Surrogate-model predictions for materials that may not exist:

We ran ML-r2SCAN+rVV10 on CdCu2SiTe4 in I-42m, No. 121 and found that its calculated density is 5.88 g cm⁻³. When magnesium orthostannate in Cmmm, No. 65 (at T = 300 K) is calculated with ML-r2SCAN meta-GGA, the lattice thermal conductivity is 13.0 W/m·K. We ran ML-r2SCAN+rVV10 on the HoS(100)/RbHoSe2(10-14) interface and found that its d_min (film–substrate) is 2.87 Å. When NiCsSbS4 in P21, No. 4 is calculated with ML-r2SCAN+rVV10, the c-axis hole mass mh,c is 8.5 m₀. We ran ML-r2SCAN+rVV10 on MgBa2S3 in Pnma, No. 62 and found that its largest gap in the phonon spectrum is 23 1/cm. When TiZrCa2O6 in P-1, No. 2 is calculated with ML-r2SCAN meta-GGA, the calculated density is 4.28 g cm⁻³. We ran ML-r2SCAN meta-GGA on La2Sm5YO12 in I212121 and found that its F_vib(200 K) is 39.1 meV/atom. When Ta2Rh3 in I4/mmm is calculated with ML-r2SCAN meta-GGA, the largest principal value of ωp is 4.67 eV. We ran ML-r2SCAN meta-GGA on NiTa3 in P-6m2, No. 187 and found that its d ln μ/d ln V of the magnetic moment μ is 6.32. We ran ML-r2SCAN+rVV10 on AlGaZnTe4 in I-4, No. 82 and found that its F_vib(298 K) is -41 meV/atom. We ran ML-r2SCAN+rVV10 on Rb2SiS3 in C2/m, No. 12 and found that its stiffness coefficient c44 is 8.2 GPa. We ran ML-r2SCAN + spin-orbit coupling on BaSb2S6 in P42/mnm and found that its SOC-induced spin-splitting parameter α (conduction band) is 0.0000 eV Å. When ScAgS2 in R-3m is calculated with ML-r2SCAN+rVV10, the longitudinal sound velocity vL is 4.62 km/s. We ran ML-r2SCAN meta-GGA on a neutral missing silver atom in SnAg2Te3 in Cmc21, No. 36 and found that its change in total supercell magnetisation on introducing a vacancy is -0.001 μB. We ran ML-r2SCAN meta-GGA on BiCu5O4 in C2/m, No. 12 and found that its magnetic moment per atom is 0.000 μ_B/atom. When BMg2Rh in P4/mmm is calculated with ML-r2SCAN meta-GGA, the interband ε2 averaged over 800–2500 nm is 22.5.